{"compound": "(111)-oriented Mg2BeO3 surface", "space_group": "P-1", "method": "ML-DFT-r2SCAN", "surface energy per unit area [J/m^2]": 1.15}
{"compound": "BaO", "space_group": "P63/mmc", "system": "K on the Ba site", "method": "ML-r²SCAN with HSE06 band edges", "remark": "further charges may be stable", "trap level E_t − E_v (0/-) [eV]": 0.45}
{"compound": "bilayer CrPoBr", "method": "ML-r²SCAN+rVV10", "remark": "this method failed a lab check", "ideal work of separation [J/m^2]": 0.260}
{"compound": "Mg3SbAs", "space_group": "Pnma", "method": "ML-DFT-r2SCAN", "estimated E_g [eV]": 1.28}
{"compound": "NiFe2SiSe6", "space_group": "I41/a", "method": "ML-r²SCAN+U", "enthalpy of formation [eV atom⁻¹]": -0.33}
{"compound": "glassy 63.9Ta2O5–29.5MgO–6.6ZrO2 (mol%)", "method": "ML-r²SCAN with HSE06's shift", "remark": "a learned potential made the glass; this method failed a lab check", "estimated Tauc optical gap [eV]": 4.73}
{"compound": "Ba3PdAl10O20", "space_group": "C2/m", "method": "ML-DFT-HSE06", "ε_inf": 3.15}
{"compound": "interface between Ti5Sn3 and GaN(000-1)", "method": "ML-r²SCAN with HSE06 band edges", "remark": "this method failed a lab check", "E_c − E_F at the interface [eV]": 0.84}
{"compound": "SrCO3", "space_group": "Pnma", "system": "(001) surface, from the bulk band edges", "method": "ML-DFT-r2SCAN", "ionisation energy [eV]": 5.06}
{"compound": "film of tetragonal MoSi2(001) on orthorhombic Si2N2O(110)", "method": "ML-r²SCAN+rVV10", "remark": "this method failed a lab check", "work of separation W_sep [J/m^2]": 2.08}
{"compound": "Ti4P3", "space_group": "I4/mmm", "system": "neutral P vacancy, μ_P at the P-rich limit", "method": "ML-DFT-r2SCAN", "energy of formation [eV]": 3.34}
{"compound": "AgPF6", "space_group": "R-3m", "method": "ML-r²SCAN+rVV10", "enthalpy of formation [eV atom⁻¹]": -2.53}
{"compound": "UThI6", "space_group": "R-3", "method": "ML-r²SCAN+U", "electron effective mass m* [m₀]": 1.70}
{"compound": "(130)-oriented U3Al2Ge3 surface", "space_group": "Cmcm", "method": "ML-DFT-r2SCAN", "surface energy per unit area [J/m^2]": 1.17}
{"compound": "Pd7Fe", "space_group": "Fm-3m", "system": "Fe and Pd on each other's sites, charge: 0", "method": "ML-DFT-r2SCAN", "formation energy of a close antisite pair [eV]": 0.15}
{"compound": "glassy 56SiO2–30SrO–14ZnO (mol%)", "method": "ML-r²SCAN+rVV10", "remark": "a learned potential made the glass", "elastic modulus [GPa]": 64}